Surrogate-model predictions

We ran ML-predicted r2SCAN+rVV10 on a hexagonal Y5Si3(0001)/hexagonal C(0001) stack and found that its work of separation is 1 J m-2.

When a rhombohedral Ba3As2O8(01-12)/monoclinic LaTaO4(100) stack is calculated with ML-predicted r2SCAN+rVV10, the work of separation is 1.4 J m-2.

When a rhombohedral Bi2Se3(0001)/cubic BeSe(110) stack is calculated with ML-predicted r2SCAN+rVV10, the work of separation is 0.2 J m-2.

When a cubic ScAl3(110)/tetragonal V3S(110) stack is calculated with ML-predicted r2SCAN+rVV10, the work of separation is 2.5 J m-2.

When a tetragonal TiAl3(101)/tetragonal CdAs2(110) stack is calculated with ML-predicted r2SCAN+rVV10 (remark: this method failed a lab check: work of separation), the work of separation is 1.9 J m-2.

When a rhombohedral NaErS2(0001)/tetragonal MgF2(110) stack is calculated with ML-predicted r2SCAN+rVV10, the work of separation is 0.4 J m-2.

When Pbam Y4C5(010) on Pm-3m RuAl(111) is calculated with ML-predicted r2SCAN+rVV10, the work of separation is 4.6 J m-2.

When a cubic SrPd2(110)/cubic Cu15Si4(110) stack is calculated with ML-predicted r2SCAN+rVV10, the work of separation is 2.9 J m-2.